Estimates, from a fitted model

Each compound, then its ML-estimated workfunction [eV]
rhombohedral Cd(BiTe2)2 (space group R-3m), 5.03
NiAgSb2, 4.61
NaIn2Zr2, 3.50
La0.7Sr2.3Mn2O7, 4.41
Ce0.96Ho0.04, 2.89
VSnTe, 4.44
La0.54Sr0.46B6, 2.62
Rb5AlGe2, 1.94
CH5N2SnCl3, 5.00
AlPt5, 5.42
Zr0.94Ti0.06C0.91, 3.89
La0.15Sr0.85B6, 2.82
Mg0.92Zn0.08O, 4.34
Ru2O, 5.10
La0.2Nd0.8B6 (space group Pm-3m), 2.85
LiFe2Sb2, 3.87